These calculated values have been blurred a little, so none is exact

Task: estimate the approximate HSE06 result for a substitutional Se atom next to a substitutional Ga atom in diamond cubic Si.
Answer: binding energy ((Ga_{Si}-Se_{Si})× formed from Ga_{Si}′ + Se_{Si}•, positive if bound) 1.23 eV